Estimated by a model fitted to DFT

Crystal	Theory	Interface separation energy [J m-2]
orthorhombic PdF4(100)/cubic ZrO2(111) stack	ML-r2SCAN+rVV10	1.71